Values estimated by a neural network (not first-principles results)

[ML-DFT-r2SCAN] potassium pyruvate [P2_1/c, No. 14]: effective hole mass = 12.3 m₀
[ML-HSE06 with spin-orbit coupling where it matters, averaged at 300 K, over all directions] Sr3Cr2O5 [Immm], carriers: holes: average hole effective mass (HSE06) = 1.70 m₀
[ML-r2SCAN+rVV10] Tl3EuBr6 [R3, No. 146]: effective hole mass = 2.11 m₀
[ML-r2SCAN+rVV10] lead(IV) iodide [P1, No. 1]: effective hole mass = 1.48 m₀